Surrogate-model predictions (not calculations).

Formula  Functional  Remark  Adhesion energy Wad (capped at twice the metal's surface energy) [J/m^2]
Mg₂SiO₄(100) with a Cd(0001) overlayer  ML-r²SCAN+rVV10  this method failed a lab check  0.66
Co(0001) on HfSi2(101) (C49 structure)  ML-r²SCAN+rVV10  this method failed a lab check  3.59
C-terminated Ti₃AlC(111) with a Tl(0001) overlayer  ML-r²SCAN+rVV10  this method failed a lab check  0.91
Ti-terminated Ti₂AlN(0001) with a Co(0001) overlayer  ML-r²SCAN+rVV10  this method failed a lab check  5.1
polar orthorhombic hafnia-structured HfO₂(100) with a Pt₃Sn(111) overlayer  ML-r²SCAN+rVV10  this method failed a lab check  1.01
NiSi₂(110) with a Pt(111) overlayer  ML-r²SCAN+rVV10  this method failed a lab check  4.13
Li(110) on Ga2O3(100) (β-gallia structure)  ML-r²SCAN+rVV10  this method failed a lab check  1.09
AgMg(110) on Ni2B(101) (CuAl2 structure)  ML-r²SCAN+rVV10  this method failed a lab check  2.24
Al₂SiO₅(001) with a Cd(0001) overlayer  ML-r²SCAN+rVV10  this method failed a lab check  0.60
ZrN(110) with a Ti(0001) overlayer  ML-r²SCAN+rVV10  this method failed a lab check  4.28
BAs(110) with a Sn(100) overlayer  ML-r²SCAN+rVV10  this method failed a lab check  0.97
BaWO₄(101) with a RuAl(110) overlayer  ML-r²SCAN+rVV10  this method failed a lab check  0.61
Ni(001) on TiN(110) (rock salt structure)  ML-r²SCAN+rVV10  this method failed a lab check  3.79
Ni₂Si(100) with a Mo(110) overlayer  ML-r²SCAN+rVV10  this method failed a lab check  4.41
KCl(001) with a Pb(111) overlayer  ML-r²SCAN+rVV10  this method failed a lab check  0.235
BaO(110) with a CuAu(101) overlayer  ML-r²SCAN+rVV10  this method failed a lab check  1.08